Estimated by a model fitted to DFT

## α-quartz GeO2 in P3121, complex of Ti replacing a Ge atom and a H_i interstitial
ML-HSE06 results
binding energy (positive if they attract) (Fermi level at the conduction band's bottom): 0.59 eV

## 3C-SiC, complex of Au substituting for C and In substituting for Si
ML-HSE06 results
binding energy (positive if they attract) (between neutral defects): 1.87 eV

## zinc-blende AlAs, complex of the V_Al defect and one Ge atom in place of a host Al atom at nearest-neighbour separation
surrogate HSE06 results
binding energy of the neutral pair: 1.88 eV

## diamond-cubic Ge, B on Ge's site next to interstitial F
ML-HSE06 results
Fermi-level-dependent binding energy at the valence band's top: 0.72 eV

## β-Si3N4 in P63/m, Ti_Si-Ti_Si complex
estimated HSE06 results
binding energy for Ti_Si(-1) + Ti_Si(0) → Ti_Si–Ti_Si(-1): 0.35 eV

## polar orthorhombic HfO2, V_Hf vacancy beside tellurium on the oxygen site
estimated HSE06 results
energy released by the reaction Te_O(0) + v_Hf(-2) → Te_O–v_Hf(-2): 4.65 eV

## α-quartz SiO2, substitutional boron on the silicon sublattice next to interstitial oxygen
estimated HSE06 results
binding energy (positive if they attract) (Fermi level at mid-gap): 0.64 eV

## molybdenite (MoS2) in P63/mmc, Nb_Mo-Re_Mo complex
surrogate HSE06 results
charge-conserving binding energy for Nb_Mo(-1) + Re_Mo(0) → Nb_Mo–Re_Mo(-1): -0.07 eV

## zinc-blende GaP, Y at a site normally held by Ga as a nearest neighbour of O substituting for P
ML-HSE06 results
stabilization energy of the pair in O_P(+1) + Y_Ga(0) → O_P–Y_Ga(+1): 0.97 eV

## wurtzite ZnO, arsenic at a zinc site next to substitutional lithium on the zinc sublattice
ML-HSE06 results
defect-pair binding energy for As_Zn(+1) + Li_Zn(-1) → As_Zn–Li_Zn(0): 0.63 eV

## fluorite CaF2, nearest-neighbor pair of a Mn atom at an interstitial site and a Na atom occupying a Ca site
ML-estimated HSE06 results
binding energy in the neutral charge state: 5.91 eV

## anatase TiO2, F on O's site next to interstitial Fe
surrogate HSE06 results
fixed-charge binding energy for F_O(+1) + Fe_i(+2) → F_O–Fe_i(+3): -0.23 eV

## rutile SnO2, Ni on Sn's site next to interstitial Li
ML-estimated HSE06 results
neutral binding energy: 2.35 eV

## BN in F-43m, complex of the O interstitial and Re occupying one B site at nearest-neighbour separation
estimated HSE06 results
binding energy (Fermi level at the conduction band's bottom): 1.18 eV

## diamond, substitutional Sn on the C sublattice paired with an extra, interstitial O atom
ML-HSE06 results
binding energy for all-neutral constituents: 0.55 eV

## zinc-blende GaSb in F-43m, C_i interstitial paired with a Mn interstitial
ML-estimated HSE06 results
binding energy, neutral complex from neutral partners: 1.26 eV

## zinc-blende GaAs, Te on the As site beside Si replacing a Ga atom
estimated HSE06 results
binding energy for E_F pinned at mid-gap: -0.51 eV

## α-Al2O3, Mg_Al-C_i pair
surrogate HSE06 results
charge-neutral pair binding energy: 4.04 eV

## bulk 2H-WSe2, nearest-neighbor pair of a Mg atom occupying a W site and C on the W site
ML-predicted HSE06 results
binding energy (Fermi level at mid-gap): 0.74 eV

## monoclinic Ga2O3, N substituting for O next to Ta on the Ga site
estimated HSE06 results
binding energy evaluated at mid-gap: 0.88 eV

## tungstenite (WS2) in P63/mmc, C at an interstitial site and a single Mg atom replacing W on neighbouring sites
ML-HSE06 results
binding energy for all-neutral constituents: 3.44 eV

## bixbyite Y2O3, substitutional Ta on the Y sublattice paired with a Be interstitial
ML-HSE06 results
neutral-state association energy: 0.71 eV

## ZnTe in F-43m, Br atom occupying a Te site beside Be at a Zn site
ML-estimated HSE06 results
binding energy (positive if they attract) (Fermi level at the valence band's top): 0.11 eV

## hafnon, HfSiO4, In_Si-Zr_Si pair
estimated HSE06 results
binding energy for In_Si(+1) + Zr_Si(+1) → In_Si–Zr_Si(+2): 0.07 eV

## Hf0.5Zr0.5O2 in hafnia's polar orthorhombic form, with Hf and Zr in alternate (001) planes, nearest-neighbor pair of interstitial manganese and selenium on the oxygen site
ML-estimated HSE06 results
binding energy of the pair in charge state +5: -0.33 eV

## zircon, ZrSiO4, Sr_Si-K_i complex
estimated HSE06 results
binding energy (positive if they attract) (Fermi level at mid-gap): 1.17 eV

## Si, complex formed by interstitial vanadium and a substitutional indium dopant
ML-predicted HSE results
binding energy Eb for In_Si[-] + vanadium_i[+] → (In_Si–vanadium_i)[0] (positive if bound): 0.7 eV

## sinoite (Si2N2O), complex of the P-on-N substitution and a single S atom replacing O at nearest-neighbour separation
surrogate HSE06 results
binding energy (positive if they attract) (P_N(-2) + S_O(0) → P_N–S_O(-2)): 0.72 eV

## monoclinic ZrO2, vacancy of O next to interstitial Cr
surrogate HSE06 results
stabilization energy of the pair in v_O(+1) + Cr_i(0) → v_O–Cr_i(+1): 1.26 eV

## InGaZnO4 in P2/m, Ba_Ga-N_O complex, an ordered alloy
surrogate HSE06 results
binding energy of the pair in charge state -1: -0.23 eV

## In0.5Ga0.5As, with In and Ga in alternate (001) planes (the real alloy is mostly random), complex of substitutional niobium on the gallium sublattice and zinc substituting for indium
ML-estimated HSE06 results
energy lowering upon pairing, Nb_Ga(+2) + Zn_In(-1) → Nb_Ga–Zn_In(+1): 0.54 eV

## bixbyite Sc2O3, Zr on the Sc site beside Ta at a Sc site
ML-predicted HSE06 results
binding energy (positive if they attract) (between neutral defects): 0.45 eV